Estimated by a model fitted to DFT

compound, method, remark, result
tetragonal V5Si3(101) grown on rhombohedral GaF3(01-12), ML-estimated r2SCAN+rVV10, this method failed a lab check: work of separation, work of separation per unit area 1.62 J/m²
cubic SrTl(111) grown on orthorhombic AuSn4(001), ML-estimated r2SCAN+rVV10, -, work of separation per unit area 1.45 J/m²
cubic Ni(111) grown on rhombohedral KSmS2(10-14), ML-estimated r2SCAN+rVV10, this method failed a lab check: work of separation, work of separation per unit area 1.45 J/m²
tetragonal Ba2SnO4(001) grown on tetragonal Th2N2Te(103), ML-estimated r2SCAN+rVV10, -, work of separation per unit area 0.8 J/m²
P63/mmc PtSb(10-10) on I4/mmm TaNi2(001), ML-estimated r2SCAN+rVV10, -, work of separation per unit area 2.75 J/m²
hexagonal Nd(0001) grown on cubic GaN(110), ML-estimated r2SCAN+rVV10, this method failed a lab check: work of separation, work of separation per unit area 2.61 J/m²
hexagonal Ti2GaC(0001) grown on cubic YRh2(111), ML-estimated r2SCAN+rVV10, -, work of separation per unit area 3.65 J/m²
cubic Ag(100) grown on tetragonal MoSi2(001), ML-estimated r2SCAN+rVV10, -, work of separation per unit area 2.19 J/m²
orthorhombic V3B4(001) grown on cubic Ni3Si(110), ML-estimated r2SCAN+rVV10, -, work of separation per unit area 5.44 J/m²
Cmcm TaB(010) on Fd-3m Gd2Ti2O7(100), ML-estimated r2SCAN+rVV10, this method failed a lab check: work of separation, work of separation per unit area 2.18 J/m²
hexagonal YCo5(0001) grown on cubic TiN(100), ML-estimated r2SCAN+rVV10, -, work of separation per unit area 2.74 J/m²
tetragonal Gd2BiO2(101) grown on cubic Ni(100), ML-estimated r2SCAN+rVV10, -, work of separation per unit area 2 J/m²
Ta(110) on Ta-ended Ta2AlC(0001) (211 MAX structure), ML-estimated r2SCAN+rVV10, "this method has passed no lab check, and failed one on pairs that react", interface separation energy 5.68 J/m²
Al3Sc(111) on TiN(110) (rock salt structure), ML-estimated r2SCAN+rVV10, "this method has passed no lab check, and failed one on pairs that react", interface separation energy 2.71 J/m²
cubic SrHg(110) grown on rhombohedral BaSiF6(11-20), ML-estimated r2SCAN+rVV10, this method failed a lab check: work of separation, work of separation per unit area 0.56 J/m²
rhombohedral Y6WO12(01-12) grown on tetragonal YVO4(110), ML-estimated r2SCAN+rVV10, -, work of separation per unit area 1.68 J/m²
cubic Al(110) grown on trigonal GeO2(10-11), ML-estimated r2SCAN+rVV10, this method failed a lab check: work of separation, work of separation per unit area 1.8 J/m²
Mo(110)/ilmenite-structured MgTiO3(0001) interface, ML-estimated r2SCAN+rVV10, this method failed a lab check: a work of adhesion's change between two substrates, interface separation energy 1.42 J/m²
orthorhombic W2C(111) grown on orthorhombic CaH2(100), ML-estimated r2SCAN+rVV10, this method failed a lab check: work of separation, work of separation per unit area 2.38 J/m²
cubic Co(110) grown on cubic LaSn3(110), ML-estimated r2SCAN+rVV10, -, work of separation per unit area 3.08 J/m²
tetragonal MoB(001) grown on orthorhombic AlO2H(100), ML-estimated r2SCAN+rVV10, this method failed a lab check: work of separation, work of separation per unit area 0.39 J/m²
Mg(0001) on PbO(001) (litharge structure), ML-estimated r2SCAN+rVV10, this method failed a lab check: a work of adhesion's change between two substrates, interface separation energy 0.32 J/m²
cubic VRh3(110) grown on orthorhombic Ir2Si(010), ML-estimated r2SCAN+rVV10, -, work of separation per unit area 4.93 J/m²
orthorhombic SrCaGe(101) grown on orthorhombic OsP2(001), ML-estimated r2SCAN+rVV10, -, work of separation per unit area 2.29 J/m²